Approximate values from a learned model for possibly hypothetical materials.

Task: estimate the ML-r2SCAN meta-GGA result for LaHfF7 (P21/c).
Answer: effective mass of a hole (m*$_{h}$) 21.1 mₑ

Q: What does ML-r2SCAN+rVV10 give for YGeS$_{3}$ (P2/c, no. 13)?
A: The effective mass of a hole (m*$_{h}$) is 1.24 mₑ.

Task: estimate the ML-r2SCAN+rVV10 result for B$_{4}$H$_{43}$C$_{18}$N$_{7}$ (Pmn2$_{1}$, no. 31).
Answer: effective mass of a hole (m*$_{h}$) 6.6 mₑ

Q: What does ML-r2SCAN+rVV10 give for BaSn$_{2}$Te$_{3}$ (P$\bar{3}$m1, no. 164)?
A: The effective mass of a hole (m*$_{h}$) is 0.269 mₑ.

Task: estimate the ML-r2SCAN meta-GGA result for In$_{2}$Ge$_{5}$Bi$_{3}$Sb$_{5}$O$_{30}$ (P$\bar{3}$1c, no. 163).
Answer: effective mass of a hole (m*$_{h}$) 1.59 mₑ

Task: estimate the ML-r2SCAN meta-GGA result for Sr$_{3}$B$_{2}$S$_{6}$ (C2/m, no. 12).
Answer: effective mass of a hole (m*$_{h}$) 0.92 mₑ

Q: What does ML-r2SCAN+rVV10 give for Sr$_{2}$AlAsSe$_{5}$ (Cmc2$_{1}$, no. 36)?
A: The effective mass of a hole (m*$_{h}$) is 0.78 mₑ.

Task: estimate the ML-r2SCAN meta-GGA result for Pr$_{2}$Mn$_{2}$O$_{3}$Te$_{2}$ (P$\bar{1}$, no. 2).
Answer: effective mass of a hole (m*$_{h}$) 1.38 mₑ

Task: estimate the ML-r2SCAN+rVV10 result for Cs$_{4}$Be$_{7}$ZnCl$_{20}$ (C2, no. 5).
Answer: effective mass of a hole (m*$_{h}$) 15.3 mₑ

Task: estimate the ML-r2SCAN+rVV10 result for YTeBr (Pmmn, no. 59).
Answer: effective mass of a hole (m*$_{h}$) 0.49 mₑ

Q: What does ML-r2SCAN+rVV10 give for BaSr$_{3}$SnS$_{5}$ (Pm, no. 6)?
A: The effective mass of a hole (m*$_{h}$) is 0.68 mₑ.

Q: What does an ML model of a calculation of effective masses (r2SCAN on HSE06's structure, without spin-orbit coupling) give for Ca$_{2}$CeO$_{4}$ (Pbam, no. 55)?
A: The avg. m$_{h}$* is 3.7 mₑ.